Surrogate-model predictions

ML-r²SCAN+rVV10 gives Pca21 HfO2(110) on Fm-3m TbN(100) a work of separation of 2.01 J/m². ML-r²SCAN+rVV10 predicts that NiSi₂(110) grown on Rh₂P(110) has a work of separation of 3.45 J/m². ML-r²SCAN+rVV10 predicts that F-43m NbFeSb(110) on I-42d CuAlTe2(110) has a work of separation of 2.03 J/m². ML-r²SCAN+rVV10 gives P4/mmm CuAu(101) on I4/mmm ZrAl3(001) a work of separation of 2.98 J/m². ML-r²SCAN+rVV10 gives ZrGe(001) grown on hexagonal Co(101̄1) a work of separation of 2.99 J/m². ML-r²SCAN+rVV10 gives CoGa₃(001) grown on VN(100) a work of separation of 1.79 J/m². ML-r²SCAN+rVV10 predicts that Im-3m Cr(100) on Im-3m Cs(100) has a work of separation of 0.59 J/m². ML-r²SCAN+rVV10 gives Pt(100) grown on CsCuO(010) (remark: this method failed a lab check: work of separation) a work of separation of 0.86 J/m².